Output of a DFT surrogate for materials that may not exist (not simulated directly)

Crystal, Symmetry, System, Method, Remark, Result
SnP2, P21/c, "point defect Va(Sn)^{0}, Sn-rich chemical potentials", ML-r²SCAN+rVV10, -, defect formation energy 1.45 eV
glassy La0.4Al0.36Zr0.24O1.62, -, -, ML-r²SCAN with HSE06's shift, a learned potential made the glass; this method failed a lab check, predicted Tauc optical gap 5.48 eV